compound  symmetry  system  theory  remark  transition level above valence band (0/-1) [eV]
BiSnF5  Pmn21, #31  F self-interstitial  ML-r²SCAN with HSE06 band edges  further charges may be stable  1.23
Zn2MoO4(TeO3)  P21, #4  Al at the Zn position  ML-DD-RSH-CAM  further charges may be stable  5.60
Sr2NH  R-3m  interstitial N  ML-r²SCAN with HSE06 band edges  further charges may be stable  1.83
Ba3S4I2  C2/c, #15  Te at the I position  ML-r²SCAN+rVV10 with HSE06 band edges  further charges may be stable  0.93